Neural-network predictions for possibly hypothetical materials (not first-principles results).

AgAu₂Y₅ (space group I4/mcm) by ML-r2SCAN meta-GGA => (ρλ)_max (worst transport axis) 29.6 ×10⁻¹⁶ Ω m²
Zn₃MgAu (space group C2/c) by ML-r2SCAN meta-GGA => (ρλ)_max (worst transport axis) 15.5 ×10⁻¹⁶ Ω m²
Ni₄Co₄FeAlSr₁₀ (space group P4/mmm) by ML-r2SCAN meta-GGA => (ρλ)_max (worst transport axis) 106 ×10⁻¹⁶ Ω m²
ZnPt₂Y (space group Cmcm) by ML-r2SCAN meta-GGA => (ρλ)_max (worst transport axis) 22.9 ×10⁻¹⁶ Ω m²
Y₃Sc₃CaSe₈ (space group R-3m) by ML-r2SCAN+rVV10 => (ρλ)_max (worst transport axis) 23.9 ×10⁻¹⁶ Ω m²
Tm₄CdS₈ (space group R-3m) by ML-r2SCAN meta-GGA => (ρλ)_max (worst transport axis) 74 ×10⁻¹⁶ Ω m²
Si₃Ni₂W (space group P-6m2) by ML-r2SCAN meta-GGA => (ρλ)_max (worst transport axis) 29.6 ×10⁻¹⁶ Ω m²
Au₃PdCa₄ (space group Pmm2) by ML-r2SCAN meta-GGA => (ρλ)_max (worst transport axis) 26.0 ×10⁻¹⁶ Ω m²
Pt₁₅GaAl₂₈Y₇Ca₁₁ (space group P4₂mc) by ML-r2SCAN meta-GGA => (ρλ)_max (worst transport axis) 67 ×10⁻¹⁶ Ω m²
ScF₂Ge (space group Cmcm) by ML-r2SCAN meta-GGA => (ρλ)_max (worst transport axis) 318 ×10⁻¹⁶ Ω m²
Zn₂Au₃Co₄ (space group C2/m) by ML-r2SCAN meta-GGA => (ρλ)_max (worst transport axis) 15.9 ×10⁻¹⁶ Ω m²
Ru₂SrGe (space group Cmcm) by ML-r2SCAN meta-GGA => (ρλ)_max (worst transport axis) 131 ×10⁻¹⁶ Ω m²